Calculated results with some random noise added

approximate HSE06 gives the F_O-Si_Hf complex in HfZrO4 (space group Pc) (an ordered alloy) a transition level below conduction band (+1/-1) of 1.06 eV.
approximate HSE06 predicts that a complex of Ga at a Zr site and La in place of one Zr atom in monoclinic ZrO2 (space group P21/c) (remark: the host may rearrange around Ga_Zr–La_Zr(0)) has a distance of the 0/-2 level below the conduction band of 3.12 eV.
approximate HSE06 predicts that As on N's site next to interstitial N in hexagonal GaN (remark: As_N–N_i(-1) is lower with its parts further apart) has a E_C − ε(0/-1) of 0.73 eV.
approximate HSE06 predicts that H at an interstitial site as a nearest neighbour of one Mg atom in place of a host Al atom in α-Al2O3 has a CBM-referenced depth of ε(+2/0) of 7.44 eV.
approximate HSE06 predicts that a nearest-neighbor pair of a vacant oxygen site and a missing hafnium atom in polar orthorhombic HfO2 (remark: the host may rearrange around v_Hf–v_O(0)) has a transition level below conduction band (0/-2) of 4.68 eV.
approximate HSE06 predicts that an empty Hf lattice site adjacent to a vacant O site in hafnon, HfSiO4 has a transition level below conduction band (-2/-3) of 2.71 eV.
approximate HSE06 predicts that a complex of Au substituting for Si and a B atom occupying a Si site in silicon has a E_C − ε(+1/0) of 1.23 eV.
approximate HSE06 predicts that O on F's site in fluorite CaF2 (remark: the host may rearrange around O_F(+1)) has a ε(+1/0) measured down from the conduction band edge of 7.32 eV.
approximate HSE06 predicts that the Hf-on-Si substitution and Al occupying one Si site on neighbouring sites in low quartz (SiO2) (remark: the host may rearrange around Al_Si–Hf_Si(+1)) has a CBM-referenced depth of ε(+1/0) of 7.36 eV.
approximate HSE06 gives a complex of Hf substituting for Y and O at an interstitial site at nearest-neighbour separation in cubic Y2O3 (space group Ia-3) a transition level below conduction band (-1/-2) of -0.2 eV.
approximate HSE06 predicts that the first-neighbour pair formed by substitutional Mg on the Cu site and N on the O sublattice in cuprite Cu2O (remark: Mg_Cu–N_O(+1) has rearranged away from the named sites; Mg_Cu–N_O(0) has rearranged away from the named sites) has a transition level below conduction band (+1/0) of 1.51 eV.
approximate HSE06 gives the first-neighbour pair formed by the N interstitial and the Si-on-C substitution in 4H-SiC (space group P63mc) (remark: Si_C–N_i can rearrange into a lower defect) a ε(+1/-1) measured down from the conduction band edge of 0.6 eV.
approximate HSE06 gives Re on W's site next to a vacancy of Se in 2H-WSe2 (space group P63/mmc) a charge transition level (0/-1) below the conduction band minimum of 0.15 eV.